Estimates for ideal, clean interfaces

{"compound": "trigonal Zr₅Te₆(10-10) deposited on orthorhombic PtSi(100)", "method": "ML-predicted r²SCAN+rVV10", "work per unit area to separate the interface into two free surfaces [J/m2]": 1.63}
{"compound": "P63/m Nb3Te4(10-10) on Fm-3m NaCl(100)", "method": "ML-predicted r²SCAN+rVV10", "remark": "this method failed a lab check: work of separation", "work per unit area to separate the interface into two free surfaces [J/m2]": 0.42}
{"compound": "Pm-3m ScRh3(100) on Pnma ZrPtGe(100)", "method": "ML-predicted r²SCAN+rVV10", "work per unit area to separate the interface into two free surfaces [J/m2]": 5.03}
{"compound": "tetragonal Ba₂SnO₄(001) deposited on monoclinic As₂S₃(010)", "method": "ML-predicted r²SCAN+rVV10", "work per unit area to separate the interface into two free surfaces [J/m2]": 0.34}
{"compound": "Fm-3m Pb(110) on I-42m Cu2CdSnTe4(001)", "method": "ML-predicted r²SCAN+rVV10", "remark": "this method failed a lab check: work of separation", "work per unit area to separate the interface into two free surfaces [J/m2]": 0.55}
{"compound": "body-centered cubic W(100) deposited on tetragonal Sn(110)", "method": "ML-predicted r²SCAN+rVV10", "work per unit area to separate the interface into two free surfaces [J/m2]": 3.53}
{"compound": "P63/mmc Ti(10-10) on C2/m NbAs2(20-1)", "method": "ML-predicted r²SCAN+rVV10", "work per unit area to separate the interface into two free surfaces [J/m2]": 3.75}
{"compound": "3C-Ag(100) deposited on orthorhombic IrSi(101)", "method": "ML-predicted r²SCAN+rVV10", "work per unit area to separate the interface into two free surfaces [J/m2]": 2.38}
{"compound": "cubic ThN(100) deposited on ζ-Fe2N-type V₂C(111)", "method": "ML-predicted r²SCAN+rVV10", "work per unit area to separate the interface into two free surfaces [J/m2]": 2.67}
{"compound": "Fm-3m ZrN(100) on I4/mcm Fe2B(211)", "method": "ML-predicted r²SCAN+rVV10", "work per unit area to separate the interface into two free surfaces [J/m2]": 2.84}
{"compound": "Fm-3m TiN(100) on Cm B4C(010)", "method": "ML-predicted r²SCAN+rVV10", "remark": "this method failed a lab check: work of separation", "work per unit area to separate the interface into two free surfaces [J/m2]": 2.24}
{"compound": "413 MAX phase AlTi₄N₃(0001) deposited on orthorhombic CaH₂(011)", "method": "ML-predicted r²SCAN+rVV10", "remark": "this method failed a lab check: work of separation", "work per unit area to separate the interface into two free surfaces [J/m2]": 2.14}
{"compound": "D0a Cu₃Al(100) deposited on hexagonal LaCu₂(10-11)", "method": "ML-predicted r²SCAN+rVV10", "work per unit area to separate the interface into two free surfaces [J/m2]": 2.47}
{"compound": "P63/mmc Cd(10-10) on P4/mbm Nb3B2(100)", "method": "ML-predicted r²SCAN+rVV10", "work per unit area to separate the interface into two free surfaces [J/m2]": 2.65}
{"compound": "orthorhombic NiSi(001) deposited on trigonal MgAl₂C₂(10-11)", "method": "ML-predicted r²SCAN+rVV10", "remark": "this method failed a lab check: work of separation", "work per unit area to separate the interface into two free surfaces [J/m2]": 2.2}
{"compound": "orthorhombic BaZnOS(010) deposited on cubic Rb₂O(111)", "method": "ML-predicted r²SCAN+rVV10", "work per unit area to separate the interface into two free surfaces [J/m2]": 0.28}